Machine-learning estimates, not calculations

Task: estimate the ML-estimated HSE06 result for the complex formed by S substituting for O and Mn substituting for Hf in monoclinic HfO2.
Answer: binding energy (positive if they attract) (Mn_Hf(0) + S_O(+2) → Mn_Hf–S_O(+2)) 2.04 eV